Estimated by a model fitted to DFT

formula & theory & remark & work of separation [J/m²] \\
\hline
L21 Co$_2$FeAl (110)/fcc Pt (111) & estimated r2SCAN+rVV10 & - & 4.7 \\
hexagonal Pd$_2$Ge (10$\bar{1}$0)/γ-AgI (110) & estimated r2SCAN+rVV10 & this method failed a lab check: work of separation & 1.1 \\
L12 CuAu$_3$ (111)/trigonal MgBr$_2$ (0001) & estimated r2SCAN+rVV10 & this method failed a lab check: work of separation & 0.3 \\
Pna21 CdP2(010) on R-3c TeO3(01-12) & estimated r2SCAN+rVV10 & - & 2.2 \\
Ir (001)/RuSi (110) interface & estimated r2SCAN+rVV10 & this method has passed no lab check, and failed one on pairs that react & 4.7 \\
Pm-3m TiRu(111) on P-6m2 NbN(10-11) & estimated r2SCAN+rVV10 & - & 4.4 \\
Ir (111)/Li$_2$O (111) interface & estimated r2SCAN+rVV10 & this method failed a lab check: a work of adhesion's change between two substrates & 0.8 \\
I4/mmm Y2BiO2(101) on Cmce LaOS(110) & estimated r2SCAN+rVV10 & this method failed a lab check: work of separation & 2 \\
cubic Ni$_3$Ge (111)/hexagonal CdSe (0001)A & estimated r2SCAN+rVV10 & this method failed a lab check: work of separation & 1.3 \\
C40 NbGe$_2$ (10$\bar{1}$1)/orthorhombic SrCaGe (001) & estimated r2SCAN+rVV10 & this method failed a lab check: work of separation & 1.7 \\
D022 NbGa$_3$ (112)/tetragonal Ni$_2$B (101) & estimated r2SCAN+rVV10 & - & 3.7 \\